1. CrCO4 in C2/c: ML-r²SCAN (remark: without LO-TO splitting) highest optical phonon frequency at Γ 1401 1/cm
2. Ag2TiTeO6 in R3, at 300 K: ML-r²SCAN lattice contribution to thermal conductivity in the isotopically pure limit 1.6 W/mK
3. Ga3AlP4 in I-42m, O incorporated on the P sublattice: ML-r2SCAN with HSE06 band edges (remark: further charges may be stable) donor level (+1/0) above E_v 1.3 eV
4. Mg3In9Ga3AgSn4 in P2_1/m: ML-r²SCAN ρ(300 K) 38 μΩ-cm
5. amorphous silicon lanthanum oxynitride (Si0.83La0.17O1.059N0.57): ML-r²SCAN (remark: a learned potential made the glass) energy of formation (E_form) -2.3 eV/atom
6. V(110) deposited on Mg2SiO4(100): ML-r2SCAN+rVV10 with HSE06 band edges n-type Schottky barrier height 2.3 eV
7. AgBeInSe3 in Cm, Cd incorporated on the Ag sublattice, at the chemical potential limit most favorable to the defect: ML-r2SCAN+rVV10 with HSE06 band edges (remark: further charges may be stable) ΔH_f (E_F = E_VBM + E_g/2) 0.4 eV
8. amorphous La0.82Si0.18O1.59: ML-r2SCAN with HSE06's shift (remark: a learned potential made the glass; this method failed a lab check) predicted band gap energy by the Tauc method 5.2 eV